Surrogate-model predictions

Task: estimate the ML-r2SCAN+rVV10 result for ThGe (100) [Fm-3m] on YbHg (111) [Pm-3m].
Answer: work of separation 1.77 J/m²

Task: estimate the ML-r2SCAN+rVV10 result for HfSiS (001) [P4/nmm] on Ir<sub>2</sub>Si (100) [Pnma].
Answer: work of separation 1.85 J/m²